{"formula": "Bi2LaNi2O2Pu", "sg": "P4mm", "xc": "ML-r2SCAN", "largest on-site spin moment (sphere-integrated) [Bohr magnetons]": 4.29}
{"formula": "Sn12SrY2", "sg": "Cmcm", "xc": "ML-r2SCAN", "longitudinal acoustic velocity [km s⁻¹]": 3.52}
{"formula": "CO4Ti", "sg": "Pbca", "xc": "ML-HSE06", "optical index n": 1.92}
{"formula": "Ba2Mo2Se5", "sg": "Pnma", "xc": "ML-r²SCAN+rVV10", "arithmetic mean of the phonon frequencies [cm^-1]": 141}
{"formula": "B3S2Se4", "sg": "P3", "xc": "ML-r²SCAN shifted to the HSE06 gap", "predicted E_onset − Eg [eV]": 0.433}
{"formula": "CaMnN3Na3", "sg": "R-3", "case": "neutral V_N", "xc": "ML-r2SCAN", "net moment change per monovacancy (ΔM_vac) [Bohr magnetons]": 1.007}
{"formula": "MgV4GaC2", "sg": "P-6m2", "xc": "ML-r2SCAN", "smallest intraband plasma frequency [eV]": 1.53}
{"formula": "F6IrMg", "sg": "R-3", "xc": "ML-r2SCAN", "theoretical minimum κL [W/mK]": 0.84}
{"formula": "Y6BiC2BrO4", "sg": "C2/m", "xc": "ML-r2SCAN", "S-wave velocity VS [km s⁻¹]": 2.91}
{"formula": "NiO8Se2Sr", "sg": "R-3", "xc": "ML-r²SCAN+U", "energy separation to the next valence band of the same spin [eV]": 0.030}
{"formula": "CuIO6Y", "sg": "P-31c", "xc": "ML-r²SCAN shifted to the HSE06 gap", "c-axis refractive index at 589 nm": 1.94}
{"formula": "As2CuLa2MnO2", "sg": "P-4m2", "xc": "ML-r2SCAN", "F_vib including zero-point energy at 50 K [meV atom⁻¹]": 35.8}